ML-r²SCAN+rVV10 predicts that Ti₈C₅ (0001) grown on ilmenite-type CaSnO₃ (0001) (remark: this method failed a lab check) has an ideal work of separation (W_sep) of 2.58 J/m2.

ML-r²SCAN+D3 predicts that a-Ge₁₁La₂₉Se₈Si₁₅Te₃₇ (remark: a learned potential made the glass) has an energy of formation (E_form) of -0.97 eV per atom.